# Estimates from a network trained on simulations (not simulated directly)

Sc5Au6Al in Immm by ML-r2SCAN → rigidity modulus 32.9 GPa
GaCa2O6 in P42/mnm by ML-r2SCAN → rigidity modulus 42.6 GPa
Ta2Sm2CN in P4mm, no. 99 by ML-r2SCAN → rigidity modulus 71 GPa
Au2Mg5 in Ibam, no. 72 by ML-r2SCAN → rigidity modulus 22.8 GPa